Crystal  Space group  Functional  Permittivity at 633 nm (ε1)
Hf<sub>4</sub>N<sub>2</sub>TlP  No. 187  ML-DFT (r2SCAN)  1.1
Co3InHfS2  R-3m  ML-DFT (r2SCAN)  6.2